Machine-learning estimates, not calculations

ML-hybrid DFT (HSE06) gives the boron-silicon pair (BZr–SiZr) in ordered Hf₀.₅Zr₀.₅O₂ in No. 7 (alloy with ordered site occupancy) a pair binding energy (positive if bound) for (B(Zr)–Si(Zr))⁺¹ formed from B(Zr)⁰ + Si(Zr)⁺¹ of 0.9 eV. estimated hybrid DFT (HSE06) predicts that As on O's site next to Re on Hf's site in HfSiO4 in I41/amd (remark: shallow levels aren't counted) has an E(+5/+6) - E_VBM of 0.77 eV. ML-predicted hybrid DFT (HSE06) predicts that the molybdenum-silicon pair (MoIn–SiO) in bixbyite In₂O₃ (remark: shallow levels aren't counted) has an E(+2/+3) - E_VBM of 1.35 eV. surrogate hybrid DFT (HSE06) gives the iron-oxygen pair (Fe(Y)–Oᵢ) in bixbyite Y₂O₃ a pair binding energy (positive if bound) for (Fe(Y)–Oᵢ)⁺¹ formed from Fe(Y)⁺¹ + Oᵢ⁰ of 0.61 eV. ML-estimated DFT (r2SCAN) gives Ta migration by the vacancy mechanism in AlN in P63mc (wurtzite, on Al's site, paired with a vacancy of Al, charge -1) a migration barrier of 2.94 eV. ML-hybrid DFT (HSE06) gives the sulfur-tellurium pair (SSi–TeC) in 3C-SiC a pair binding energy (positive if bound) for neutral pair from neutral constituents of 1.42 eV. estimated hybrid DFT (HSE06) gives Li on Zn's site next to interstitial Cu in wurtzite ZnO in P63mc a pair binding energy (positive if bound) for (Li(Zn)–Cuᵢ)⁺¹ formed from Li(Zn)⁻¹ + Cuᵢ⁺² of 1.79 eV. estimated hybrid DFT (HSE06) predicts that the silver-aluminum pair (AgGe–AlGe) in Ge has a pair binding energy (positive if bound) for neutral pair from neutral constituents of 0.6 eV. ML-hybrid DFT (HSE06) gives the niobium-phosphorus pair (NbSi–PSi) in quartz (SiO₂) in No. 154 (remark: shallow levels aren't counted) an E(0/+1) - E_VBM of 4.67 eV. surrogate hybrid DFT (HSE06) predicts that Agᵢ migration in hexagonal La₂O₃ in No. 164 (neutral charge state) has a migration barrier of 0.66 eV. ML-estimated hybrid DFT (HSE06) gives In on Zr's site next to interstitial Be in monoclinic ZrO2 in P21/c a pair binding energy (positive if bound) for Fermi level at the host's own trapped hole's level of 0.1 eV. surrogate DFT (r2SCAN) predicts that Pdᵢ migration in zinc-blende ZnS in No. 216 (1+ charge state) has a migration barrier of 0.32 eV. ML-hybrid DFT (HSE06) gives Ag on Si's site next to Zr on Si's site in beta-Si3N4 in P63/m a pair binding energy (positive if bound) for (Ag(Si)–Zr(Si))⁻³ formed from Ag(Si)⁻³ + Zr(Si)⁰ of 0.36 eV. ML-estimated hybrid DFT (HSE06) gives the silicon-titanium pair (SiO–TiGa) in monoclinic Ga₂O₃ (remark: shallow levels aren't counted) an E_CBM - E(-1/+1) of 1.02 eV. surrogate hybrid DFT (HSE06) gives the tungsten-vacancy pair (WAl–VO) in α-Al₂O₃ (remark: shallow levels aren't counted) an E(0/+1) - E_VBM of 5.09 eV. ML-estimated hybrid DFT (HSE06) gives Ca on Ga's site next to Cu on Ga's site in wurtzite GaN in P63mc (remark: shallow levels aren't counted) an E(0/+1) - E_VBM of 0.12 eV. ML-hybrid DFT (HSE06) predicts that the silicon-tungsten pair (SiIn–WIn) in In1 P1 has a pair binding energy (positive if bound) for neutral pair from neutral constituents of 0.06 eV. ML-hybrid DFT (HSE06) gives the niobium-tin pair (NbMo–SnMo) in molybdenite (MoS₂) in No. 194 a pair binding energy (positive if bound) for neutral pair from neutral constituents of -0.07 eV. estimated hybrid DFT (HSE06) predicts that the boron-gallium pair (BSi–GaSi) in Si (remark: shallow levels aren't counted) has an E_CBM - E(-1/0) of 0.93 eV. ML-estimated hybrid DFT (HSE06) gives the magnesium-tungsten pair (MgB–WB) in h-BN (remark: shallow levels aren't counted) an E(-2/-1) - E_VBM of 5.47 eV. ML-hybrid DFT (HSE06) gives the sulfur-zirconium pair (SO–ZrSc) in bixbyite Sc₂O₃ (remark: shallow levels aren't counted) an E(+3/+5) - E_VBM of 1.03 eV. ML-estimated hybrid DFT (HSE06) predicts that the vacancy-copper pair (Vac(Mg)–Cuᵢ) in Mg1 O1 (remark: shallow levels aren't counted) has an E(0/+1) - E_VBM of 1.03 eV. ML-hybrid DFT (HSE06) gives the copper-fluorine pair (CuHf–FO) in ferroelectric orthorhombic HfO₂ a pair binding energy (positive if bound) for (Cu(Hf)–F(O))⁺¹ formed from Cu(Hf)⁰ + F(O)⁺¹ of 0.61 eV. estimated hybrid DFT (HSE06) predicts that B on Ge's site next to interstitial Si in zinc-blende SiGe in F-43m (an ordered alloy) (remark: shallow levels aren't counted) has an E_CBM - E(-1/+1) of 0.26 eV.